Estimates, from a fitted model

For each compound: ML-estimated room-temperature thermal conductivity [W/(m K)]; ML-estimated Debye temperature [K]; ML-estimated polycrystalline bulk modulus [gigapascals]; ML-estimated average atomic volume [Å³]
Bi-Ca-Ga compound Bi6Ca5Ga2 is 6.4, 170, 40.9, 30.5
LiAlGe3O8 is 3.39, 500, 98, 11.95
BeSiSb2 is 37.7, 340, 66, 24.0
VAgP2O6 is 2.69, 390, 70, 12.11
KPr(MoO4)2 is 2.50, 310, 63, 14.91
Cu0.75Ag0.2AlTe1.85F0.15 is 1.41, 210, 47.9, 27.0
InSe5 (indium selenide) is 0.94, 160, 18.4, 27.7
CaGa2Ge2S8 is 1.17, 280, 39.1, 23.0
Mg1.75Zn0.25Ni3As (magnesium zinc nickel arsenide) is 26.1, 390, 120, 13.80
Cu2Ge (copper germanide) is 58, 320, 122, 13.33
CaTi4(MnO4)3 is 2.36, 630, 195, 10.71
YbTbSe3 (ytterbium terbium selenide) is 1.08, 210, 69, 25.3
NaF0.8Cl0.2 is 7.1, 420, 39.7, 14.85
Ba4BiB3O10 is 1.21, 290, 63, 15.43
LiGd0.69Lu0.31F4 (lithium gadolinium lutetium fluoride) (I41/a) is 3.71, 360, 79, 12.13
Sr3Mg2Sn2O5 (strontium magnesium tin oxide) is 2.17, 370, 73, 17.76
NdCuSeCl2 is 0.83, 230, 47.0, 23.0
MnPSe0.18S2.82 is 4.47, 250, 34.2, 21.0
Ge0.7C0.3 (Fd-3m) is 33.8, 510, 127, 15.55
PrMoClO4 is 2.52, 300, 62, 16.86
HfHg3Se2Br6 is 0.356, 120, 18.4, 30.3
Sr-Cd-Be-Bi compound SrCd0.4Be1.6Bi2 (P-3m1) is 2.08, 200, 47.2, 25.9
CeOTeSe1.94P0.06 is 0.88, 200, 48.6, 24.2
Cs3BiO3 (cesium bismuth oxide) is 0.62, 140, 21.3, 27.5
TlAg0.94Li0.06Se (Pnma) is 0.247, 130, 37.9, 25.0
As2Ce0.1La0.9Li3 is 2.37, 360, 52, 19.09
MgTaS3 (magnesium tantalum sulfide) (C2/m) is 2.12, 280, 62, 19.01
scandium sesquiselenide is 2.88, 300, 56, 23.9
RhMgSb (rhodium magnesium antimonide) is 28.3, 300, 105, 19.26
Ca0.974Pb0.03Mg0.982Fe0.011Mn0.003C2O6 is 5.1, 560, 99, 10.68
TlO (thallium oxide) is 1.95, 160, 59, 17.60
Rb3BaBr5 (rubidium barium bromide) is 0.75, 140, 15.4, 38.9